Estimates, from a fitted model

# ML-estimated Debye temperature [K]; ML-estimated thermal conductivity [W m⁻¹ K⁻¹]; ML-estimated bulk modulus B [GPa]
SrSi$_2$Rh$_2$ 353, 33.4, 90
Pb0.78Sn0.22Te 176, 1.72, 41
zinc germanide (ZnGe) 308, 28.5, 66
cerium platinum silicide (Ce$_2$PtSi$_{12}$) 420, 6.8, 110
TaNiC4 543, 17.9, 220
copper indium selenide (CuIn$_2$Se$_2$) 195, 1.55, 43
barium nickel phosphide (BaNiP) 267, 10.7, 73
Ba2Lu0.99Tm0.01Cd3O6.85 300, 1.40, 110
V4Te3O4 252, 3.31, 56
CdMnCo intermetallic 295, 15.0, 100
yttrium gallium phosphide (Y$_4$Ga$_7$P$_6$) 347, 14.8, 75
CaTlCu$_4$ intermetallic 249, 41.1, 90
Ca$_2$Mg$_2$NiSn$_2$ intermetallic 295, 15.0, 52
LiNi$_2$Tl intermetallic 250, 60, 100
titanium boride (Ti$_3$B) 527, 15.9, 140
Zr$_{0.08}$Ta$_{0.92}$ intermetallic 254, 31.3, 190
YCo$_3$C$_{0.79}$B$_{0.21}$ 430, 7.1, 170
Cu3Ir4O12Sm 373, 4.30, 220
In0.99SbGa0.01 206, 10.0, 47
Mn$_2$AlNi$_2$ intermetallic 389, 25.0, 110
AlGe 349, 10.3, 69
Er$_4$IRu 175, 0.90, 56
chromium osmium sulfide (Cr$_{15}$Os$_2$S$_{15}$) 339, 2.58, 90
Yb3Sb4Pt3 202, 2.61, 110
rubidium bismuth antimonide (RbBi$_{0.5}$Sb$_{1.5}$) 135, 0.67, 17
barium terbium arsenide (Ba$_3$Tb$_4$As$_4$) 210, 1.98, 48
GdSnPd$_2$ intermetallic 203, 10.0, 110
manganese cadmium selenide (Mn$_{0.97}$Cd$_{0.03}$Se) 207, 3.83, 49
Lu$_2$Ga$_3$B$_4$Ru$_6$ 384, 13.4, 200
Ni0.8Ru0.9Ir0.1Sb (space group F-43m) 287, 11.4, 170
TiFeNi 401, 12.5, 160
lithium lutetium oxide (LiLuO$_2$) 409, 6.0, 110